Rough figures, taken from calculations and perturbed at random

Crystal; Space group; System; Theory; Remark; Result
diamond (carbon); -; substitutional S next to substitutional Mg; approximate HSE; -; (0/2-) charge transition level below the CBM -0.15 eV
theta-Al2O3; C2/m; F on O's site next to a vacancy of O; approximate HSE; -; (1+/0) charge transition level below the CBM 0.93 eV
gallium mononitride; -; Li at the Ga position next to C at the N position; approximate HSE; "C_N–Li_Ga(+3) can rearrange into a lower defect; C_N–Li_Ga can rearrange into a lower defect"; (3+/1+) charge transition level below the CBM 1.41 eV
hafnium zirconate; Pc, no. 7; Zr-site vacancy, ordered alloy phase; approximate HSE; "v_Zr(0) can rearrange into a lower defect; the host may rearrange around v_Zr(0); the host may rearrange around v_Zr(-1); v_Zr can rearrange into a lower defect"; (0/1-) charge transition level below the CBM 4.13 eV
beta-gallium sesquioxide; -; native Ga interstitial next to C at the O position; approximate HSE; at or just beyond a band edge in HSE06; (1+/1-) charge transition level below the CBM -0.09 eV
germanium; -; interstitial F atom next to substitutional C; approximate HSE; -; (1+/1-) charge transition level below the CBM 0.76 eV
hexagonal boron nitride; -; interstitial H atom; approximate HSE; -; (1+/1-) charge transition level below the CBM 2.88 eV
α-quartz silicon(IV) oxide; -; Hf at the Si position next to C at the O position; approximate HSE; "C_O–Hf_Si(+4) can rearrange into a lower defect; C_O–Hf_Si(+4) has rearranged away from the named sites; C_O–Hf_Si(+4) may not be converged; C_O–Hf_Si(+3) has rearranged away from the named sites; C_O–Hf_Si(+3) may not be converged; the host may rearrange around C_O–Hf_Si(+3); the host may rearrange around C_O–Hf_Si(+4)"; (4+/3+) charge transition level below the CBM 7.62 eV